These calculated values have been blurred a little, so none is exact.

The approximate r2SCAN+rVV10 with HSE06 band edges data give the electron barrier for I41/amd YSi2(001) on P-3m1 Nd2O2Se(01-11) (remark: this method failed a lab check: a barrier's change between two metals on one substrate; 4f levels left out) as 1.04 eV.
Approximate r2SCAN with HSE06 band edges | Co2Si on AlGaSb2(001) (remark: this method failed a lab check: a barrier's change between two contacts on one III–V crystal; this method failed a lab check: a barrier's change between two nitrides or other such compounds on Si or Ge) | electron barrier | about -0.02 eV
For reference, the approximate r2SCAN with HSE06 band edges electron barrier for TiRu/BeTe (110) (remark: this method failed its lab check) is about 1.50 eV.
For a MgPd (111) contact on K2Te (111) (remark: this method failed a lab check: a barrier's change between two metals on one substrate), approximate r2SCAN+rVV10 with HSE06 band edges gives the electron barrier as about 0.5 eV.
Estimated electron barrier for an YGe3 (010) contact on LaAsTe (001) (remark: this method failed a lab check: a barrier's change between two metals on one substrate) (approximate r2SCAN+rVV10 with HSE06 band edges): -0.15 eV.
Our approximate r2SCAN+rVV10 with HSE06 band edges estimate of the electron barrier for an Ag3Sn (100) contact on tetragonal HfO2 (101) (remark: this method failed a lab check: a barrier's change between two metals on one substrate) is about 2.30 eV.
The table lists the approximate r2SCAN with hybrid band edges electron barrier for the interface between a-P0.9Y0.1O2.4 and GaN (remark: a learned potential made the glass; this method failed a lab check: barrier for electrons) as 4.6 eV.
The approximate r2SCAN+rVV10 with HSE06 band edges functional places the electron barrier for a NbSe2 (0001) contact on CuSbS2 (001) (remark: this method failed a lab check: a barrier's change between two metals on one substrate) at about 1.20 eV.
The approximate r2SCAN with HSE06 band edges functional places the electron barrier for Ta/CdS (000-1) (remark: this method failed a lab check: a barrier's change between two contacts on one III–V crystal; this method failed a lab check: a barrier's change between two nitrides or other such compounds on Si or Ge) at about -0.16 eV.
Checked the approximate r2SCAN+rVV10 with HSE06 band edges electron barrier for a ZrGe2 (021) contact on LaOF (100) (remark: this method failed a lab check: a barrier's change between two metals on one substrate) and got about 3.07 eV.
